formula & symmetry & case & theory & remark & formation energy in the -1 charge state with the Fermi level at the valence band maximum [eV] \\
\hline
Al4Sb3P & P-43m, no. 215 & P_Al, under the most favorable growth conditions for the defect & ML-r2SCAN with HSE06 band edges & further charges may be stable & 4.04 \\
Ag2MgSiS4 & I-4, no. 82 & Al_Si, under the most favorable growth conditions for the defect & ML-r2SCAN with HSE06 band edges & further charges may be stable & 1.59 \\
Cu2CdSiS4 & I-42m & Mg on Cu's site, in the growth that favours it most & ML-r2SCAN with HSE06 band edges & further charges may be stable & 4.55 \\
KNa2PO4 & Pmn2_1, no. 31 & C_P, under the most favorable growth conditions for the defect & ML-r2SCAN with HSE06 band edges & further charges may be stable & 4.63 \\
AgTlGeSe4 & I-4 & Ge on Tl's site, in the growth that favours it most & ML-r2SCAN+rVV10 with HSE06 band edges & further charges may be stable & 1.78 \\
SmVO4 (samarium vanadium oxide) & I4_1/a, no. 88 & vanadium self-interstitial, under the most favorable growth conditions for the defect & ML-r2SCAN with HSE06 band edges & further charges may be stable & 5.50 \\
MgSe2O5 & Pbcn & Al on Mg's site, in the growth that favours it most & ML-r2SCAN with HSE06 band edges & further charges may be stable & 4.81 \\
Cs3TaP8 (cesium tantalum phosphide) & I4/mcm, no. 140 & Hf_Ta, under the most favorable growth conditions for the defect & ML-r2SCAN with HSE06 band edges & further charges may be stable & 1.65 \\
GeO2 & Pca2_1, no. 29 & Co_Ge, under the most favorable growth conditions for the defect & ML-r2SCAN with HSE06 band edges & further charges may be stable & 4.62 \\
Cu2In2SeS3 & C2, no. 5 & Se_In, under the most favorable growth conditions for the defect & ML-r2SCAN with HSE06 band edges & further charges may be stable & 2.67 \\
MoTe2 & P-6m2 & interstitial H, in the growth that favours it most & ML-r2SCAN+rVV10 with HSE06 band edges & further charges may be stable & 2.78 \\
Ba2In5P5 (barium indium phosphide) & Pnma, no. 62 & N_P, under the most favorable growth conditions for the defect & ML-r2SCAN+rVV10 with HSE06 band edges & further charges may be stable & 2.85 \\